* monolayer BiOCl on Cr(110): ML-r²SCAN+rVV10 with HSE06 band edges (remark: this method failed a lab check) electron barrier -0.29 eV
* NaAg (space group Fm-3m), (100) surface: ML-r²SCAN+rVV10 work function 2.86 eV
* tetragonal HgFeSe$_{4}$C$_{4}$N$_{4}$ (space group I$\bar{4}$): ML-DFT (r2SCAN) mean electron effective mass 2.05 m_e
* tetragonal Cu$_{2}$Ag$_{2}$Ba (space group I4/mmm): ML-DFT (r2SCAN) predicted band gap 0.00 eV
* a-GeAsTeSe (atomic ratio Ge:As:Te:Se = 8:53:16:23): ML-hybrid DFT (HSE06) (remark: a learned potential made the glass) predicted gap without tail states 1.70 eV
* SiTe$_{2}$ (0001) [P$\bar{3}$m1] on a Ba$_{2}$ZnAs$_{2}$ (010) [Ibam] substrate: ML-r²SCAN+rVV10 with HSE06 band edges (remark: this method failed a lab check) electron barrier 0.93 eV
* rhombohedral In$_{6}$Zn$_{19}$BeCa$_{9}$O$_{38}$ (space group R$\bar{3}$): ML-DFT (r2SCAN) static dielectric constant 12.7
* Y2MnAl3 (space group R-3m): ML-DFT (r2SCAN) plasma frequency 3.36 eV
* trigonal Mg$_{2}$Sr$_{2}$O$_{2}$SeS (space group P3m1), vacant S site (Vac$_{S}$): ML-hybrid DFT (HSE06) (remark: further charges may be stable) transition level above valence band (0/-1) 3.75 eV
* tetragonal Sn$_{9}$PtO$_{20}$ (space group I$\bar{4}$), (211) facet: ML-RPBE adsorption energy of H by RPBE -1.50 eV
* YCu$_{5}$ (0001) [P6/mmm] on a Zn$_{2}$SnO$_{4}$ (010) [Imma] [spinel (110)] substrate: ML-r²SCAN+rVV10 with HSE06 band edges (remark: this method failed a lab check) electron barrier 0.04 eV
* orthorhombic AlCu$_{2}$Y$_{6}$ (space group Immm), (121) facet: ML-DFT (r2SCAN) surface energy 1.18 J/m2